Within ML-r2SCAN+rVV10, quasi-harmonic to first order, Bi4V2Y4TeP (space group No. 10) is found to have a r²SCAN orientation-averaged coefficient of linear thermal expansion at 300 K of 11 ×10⁻⁶ K⁻¹.

MgCrVSc (space group No. 216) was studied in ML-r2SCAN, quasi-harmonic to first order, where its r²SCAN orientation-averaged coefficient of linear thermal expansion at 300 K equals 14 ×10⁻⁶ K⁻¹.

Within ML-DFT-r2SCAN, Ti5Ge3 (space group I4/mcm) is found to have an αV/3 at 300 K of 9 ×10⁻⁶ K⁻¹.

Within ML-r2SCAN, quasi-harmonic to first order, Fe7NbBa4B8 (space group No. 139) is found to have a r²SCAN orientation-averaged coefficient of linear thermal expansion at 300 K of 10 ×10⁻⁶ K⁻¹.

ThIn2O5 (space group No. 128) was studied in ML-r2SCAN, quasi-harmonic to first order, where its r²SCAN orientation-averaged coefficient of linear thermal expansion at 300 K equals 7 ×10⁻⁶ K⁻¹.

Within ML-r2SCAN+rVV10, quasi-harmonic to first order, C14H8Se2 (space group No. 14) is found to have a r²SCAN orientation-averaged coefficient of linear thermal expansion at 300 K of 22 ×10⁻⁶ K⁻¹.

Within ML-r2SCAN, quasi-harmonic to first order, Sr2MgGaO6 (space group P-3m1) is found to have a r²SCAN orientation-averaged coefficient of linear thermal expansion at 300 K of 14 ×10⁻⁶ K⁻¹.

Ge12SeO3 (space group No. 12) was studied in ML-DFT-r2SCAN, where its αV/3 at 300 K equals 7 ×10⁻⁶ K⁻¹.